At the ML-r²SCAN level, amorphous Nb58La37Si5 oxide (remark: a learned potential made the glass) shows a low-frequency dielectric constant of 21.6.
At the ML-r²SCAN level, amorphous In-Mg-B-O (cation ratio In:Mg:B = 52:28:20) (remark: a learned potential made the glass) shows a low-frequency dielectric constant of 12.6.
According to ML-r²SCAN, amorphous Ta-Si-Hf-O (cation ratio Ta:Si:Hf = 54:34:12) (remark: a learned potential made the glass) has a low-frequency dielectric constant of 11.1.
At the ML-r²SCAN level, amorphous B-Y-Si-O (cation ratio B:Y:Si = 64:27:9) (remark: a learned potential made the glass) shows a low-frequency dielectric constant of 7.8.
At the ML-r²SCAN level, amorphous W-Ba-Si-Zr-O (cation ratio W:Ba:Si:Zr = 60:30:6:4) (remark: a learned potential made the glass) shows a low-frequency dielectric constant of 10.3.
According to ML-r²SCAN, amorphous Nb-Ta-Ca-O (cation ratio Nb:Ta:Ca = 37:36:27) (remark: a learned potential made the glass) has a low-frequency dielectric constant of 18.1.
At the ML-r²SCAN level, amorphous Hf51Fe37Al12 oxide (remark: a learned potential made the glass) shows a low-frequency dielectric constant of 17.0.
At the ML-r²SCAN level, amorphous Hf42Zr33Nb13Al12 oxide (remark: a learned potential made the glass) shows a low-frequency dielectric constant of 20.1.